Machine-learning estimates, not calculations

{"compound": "2H-WSe2", "system": "C_W–Ag_W", "method": "ML-HSE06 hybrid DFT", "remark": "shallow levels aren't counted", "(0/-1) defect level below the bottom of the conduction band [eV]": 0.98}
{"compound": "HfO2", "space_group": "Pca21", "system": "Mg on Hf's site next to interstitial Li", "method": "ML-estimated HSE06 hybrid DFT", "remark": "shallow levels aren't counted", "(+1/-1) defect level below the bottom of the conduction band [eV]": 5.11}
{"compound": "diamond cubic Si", "space_group": "Fd-3m", "system": "interstitial Cu next to interstitial Cu", "method": "estimated HSE06 hybrid DFT", "remark": "shallow levels aren't counted", "(+1/0) defect level below the bottom of the conduction band [eV]": 0.47}